Neural-network predictions for known or invented materials (not first-principles results)

Crystal	Symmetry	Theory	Result
cubic LuO₆Sc₃	Ia-3, no. 206	ML-DFT (r2SCAN)	lattice vibrational free energy at 600 K -37 meV per atom
tetragonal NiSb₅	P4/mmm, no. 123	ML-DFT (r2SCAN)	lowest plasmon energy 16.4 eV
Ni₃S₂(10-11) [R32] on GeF₂(011) [P2₁2₁2₁]	-	ML-r²SCAN+rVV10	interface dipole (ID) 0.06 eV
Ac3Si6N11	Cc	ML-DFT (r2SCAN)	reflectance in the transparent region below the gap 0.146